# A fitted model's guesses for known or invented materials

SrNiGe in C2/m / ML-r²SCAN / plasma frequency 3.08 eV